Surrogate-model predictions

{"formula": "I4/mcm Zr2Ni(110) on Pn-3m SiC2N4(111)", "xc": "ML-predicted r²SCAN+rVV10", "remark": "this method failed a lab check: work of separation", "work per unit area to separate the interface into two free surfaces [J m⁻²]": 2.4}
{"formula": "CoPt(101)/Na(110) junction", "xc": "ML-predicted r²SCAN+rVV10", "work per unit area to separate the interface into two free surfaces [J m⁻²]": 1.7}
{"formula": "I-42d CuBS2(101) on P42/nmc HfO2(001)", "xc": "ML-predicted r²SCAN+rVV10", "work per unit area to separate the interface into two free surfaces [J m⁻²]": 0.8}
{"formula": "Zr3Te(100)/TlBr(100) junction", "xc": "ML-predicted r²SCAN+rVV10", "remark": "this method failed a lab check: work of separation", "work per unit area to separate the interface into two free surfaces [J m⁻²]": 1.2}
{"formula": "CrB(111)/YGa2(10-11) junction", "xc": "ML-predicted r²SCAN+rVV10", "work per unit area to separate the interface into two free surfaces [J m⁻²]": 2.8}
{"formula": "ZnAs2(100)/BaO2(001) junction", "xc": "ML-predicted r²SCAN+rVV10", "work per unit area to separate the interface into two free surfaces [J m⁻²]": 1.1}
{"formula": "ZrRh3(111)/Na3Sb(10-10) junction", "xc": "ML-predicted r²SCAN+rVV10", "remark": "this method failed a lab check: work of separation", "work per unit area to separate the interface into two free surfaces [J m⁻²]": 1.2}
{"formula": "TiC(100)/Na3PaF8(110) junction", "xc": "ML-predicted r²SCAN+rVV10", "remark": "this method failed a lab check: work of separation", "work per unit area to separate the interface into two free surfaces [J m⁻²]": 0.5}
{"formula": "LaMg3(100)/NbRh3(110) junction", "xc": "ML-predicted r²SCAN+rVV10", "work per unit area to separate the interface into two free surfaces [J m⁻²]": 4}
{"formula": "I-42m Cu2ZnGeSe4(001) on P-421m BaTe3(001)", "xc": "ML-predicted r²SCAN+rVV10", "work per unit area to separate the interface into two free surfaces [J m⁻²]": 0.4}
{"formula": "MgAu(111)/V2GaC(0001) junction", "xc": "ML-predicted r²SCAN+rVV10", "work per unit area to separate the interface into two free surfaces [J m⁻²]": 3.3}
{"formula": "Cs2GeF6(111)/NaI(100) junction", "xc": "ML-predicted r²SCAN+rVV10", "work per unit area to separate the interface into two free surfaces [J m⁻²]": 0.2}
{"formula": "Be(0001) on an Al-terminated AlB2(0001) (aluminium diboride type) substrate", "xc": "ML-predicted r²SCAN+rVV10", "remark": "this method has passed no lab check, and failed one on pairs that react", "reversible work per unit area to separate the interface into two free surfaces [J m⁻²]": 2.4}
{"formula": "Ag3Sn(001)/fcc Co(110) junction", "xc": "ML-predicted r²SCAN+rVV10", "work per unit area to separate the interface into two free surfaces [J m⁻²]": 2.7}
{"formula": "TaSb2(10-1)/Cu3Al(100) junction", "xc": "ML-predicted r²SCAN+rVV10", "work per unit area to separate the interface into two free surfaces [J m⁻²]": 1.5}
{"formula": "Fm-3m Co(111) on P-3m1 TiSe2(0001)", "xc": "ML-predicted r²SCAN+rVV10", "work per unit area to separate the interface into two free surfaces [J m⁻²]": 1.4}